Task: estimate the ML-r2SCAN+rVV10 result for GeOTe (P2<sub>1</sub>/c).
Answer: largest phonon DOS gap 218 1/cm